Machine-learning estimates, not calculations

At the ML-predicted r2SCAN level, As hopping between interstitial positions in ZnSe [F-43m] (zinc-blende, q = +2) shows a migration barrier of 0.88 eV.
According to estimated r2SCAN, Re hopping between interstitial positions in Cu₂O [Pn-3m] (cuprite, q = +2) has a migration barrier of 1.02 eV.